Estimates for ideal, clean interfaces

Calculations on Cmcm CaTi2O4(001) on Fm-3m NaCl(110) with surrogate r²SCAN+rVV10 (remark: this method failed a lab check: work of separation) yield a work of separation per unit area of 0.6 J m-2.
Calculations on Pm-3m HfIr3(110) on Pmmn Cu3Ge(001) with surrogate r²SCAN+rVV10 yield a work of separation per unit area of 3.7 J m-2.